Task: estimate the ML-r2SCAN result for the (100) facet of Y5Ti5Fe6C8 (P2).
Answer: work function 3.4 eV

Task: estimate the ML-r2SCAN result for the (140) surface of Sc2Nb8B (Amm2).
Answer: work function 3.9 eV